Machine-learning estimates, not calculations

monoclinic ZrO2, As in interstitial configuration in charge state +1 / ML-r2SCAN / rate-limiting migration barrier 2.73 eV
SiC, substitutional Ti on the Si sublattice diffusing with a Si vacancy in charge state -1, 3C / ML-r2SCAN / diffusion barrier 4.19 eV
YOF (space group R-3m), migration of interstitial Fe, rhombohedral, charge +2 / ML-predicted r2SCAN / long-range migration barrier 2.08 eV
rutile TiO2, In on interstitial sites with charge +1 / ML-estimated r2SCAN / migration barrier 1.06 eV